Estimates for ideal, clean interfaces

We ran surrogate r²SCAN+rVV10 on the Ca(001)–Ru-terminated RuSi(111) (caesium chloride structure) interface (remark: this method has passed no lab check, and failed one on pairs that react) and found that its work of separation is 2.8 J/m2.

We ran surrogate r²SCAN+rVV10 on monoclinic Ga2O3(100) with a ZrRu(110) overlayer (remark: this method failed a lab check: work of separation) and found that its work of separation is 1.7 J/m2.

We ran surrogate r²SCAN+rVV10 on Fd-3m Fe3O4(100) on C2/m Ni3Sn4(001) and found that its work of separation is 1.6 J/m2.

We ran surrogate r²SCAN+rVV10 on the Li(110)–S-terminated Ti2SC(0001) (211 MAX structure) interface (remark: this method has passed no lab check, and failed one on pairs that react) and found that its work of separation is 2.9 J/m2.